{"compound": "SrCaMg2Ga4", "space_group": "Amm2", "method": "ML-DFT (r2SCAN)", "plasmonic quality −ε1/ε2 at 633 nm": 0.14}
{"compound": "rhombohedral La4Mn3Al15Ga2", "space_group": "R-3c, #167", "method": "ML-DFT (r2SCAN)", "permittivity at 633 nm (ε1)": -0.6}